Estimates for ideal, clean interfaces

According to ML-r²SCAN+rVV10, Pbam Y4C5(110) deposited on Fm-3m BaTe(100) (remark: this method failed a lab check: work of separation) has a work of separation of 0.8 J/m².

At the ML-r²SCAN+rVV10 level, Pnma Cs2S(100) deposited on F-43m GaP(100) shows a work of separation of 0.8 J/m².

According to ML-r²SCAN+rVV10, Cmmm Ta5B6(010) deposited on Pa-3 MgTe2(100) (remark: this method failed a lab check: work of separation) has a work of separation of 1.3 J/m².

At the ML-r²SCAN+rVV10 level, the La(111)/Li-ended LiAlO2(101) interface (remark: this method failed a lab check: a work of adhesion's change between two substrates) shows a work of separation of 0.9 J/m².

According to ML-r²SCAN+rVV10, Pm-3m AuZn(100) on Pm-3m SrHg(110) has a work of separation of 2 J/m².

According to ML-r²SCAN+rVV10, Fm-3m Co(100) deposited on Fm-3m LaP(100) (remark: this method failed a lab check: work of separation) has a work of separation of 2.2 J/m².

At the ML-r²SCAN+rVV10 level, P63/mmc MoS2(0001) deposited on Fm-3m Cs2SnCl6(111) shows a work of separation of 0.2 J/m².

At the ML-r²SCAN+rVV10 level, P4/nmm LaOCl(001) deposited on R-3m RbLaSe2(10-14) shows a work of separation of 0.3 J/m².

According to ML-r²SCAN+rVV10, I4/mmm Sr4As2O(001) deposited on Pm-3m Ca3BiN(100) has a work of separation of 1 J/m².

According to ML-r²SCAN+rVV10, Fm-3m Pb(110) deposited on F-43m BAs(110) (remark: this method failed a lab check: work of separation) has a work of separation of 1.1 J/m².

According to ML-r²SCAN+rVV10, Fd-3m LuIr2(100) deposited on Pm-3m FeCo(110) has a work of separation of 4 J/m².

At the ML-r²SCAN+rVV10 level, Pm-3m MgPd(111) deposited on Fm-3m Co(111) shows a work of separation of 2.8 J/m².